Predictions of a model fitted to DFT for materials that may not exist.

crystal, space group, functional, E_coh (SOC) [eV atom⁻¹]
Cu2Pt7, P-31m, ML-DFT (r2SCAN), 5.0